Predictions of a model fitted to DFT for known or invented materials (not calculations).

ML-HSE06 with spin–orbit coupling gives the In0.875Ga0.125As/ZnS0.25Se0.0625Te0.6875 heterojunction on InP(001) (remark: this method failed a lab check) a band offset VBM(first layer) − VBM(second layer) of 0.33 eV.
ML-r2SCAN gives Pd2Ru2O (space group Cmmm) a plasma energy of 5.07 eV.
ML-r2SCAN with HSE06's shift gives amorphous (TeO2)0.947(B2O3)0.053 (remark: a learned potential made the glass; this method failed a lab check) an estimated optical band gap (Tauc) of 3.56 eV.
ML-r2SCAN+rVV10 predicts that amorphous Sb29Te71 (remark: a learned potential made the glass) has an energy of formation from the elements of 0.03 eV per atom.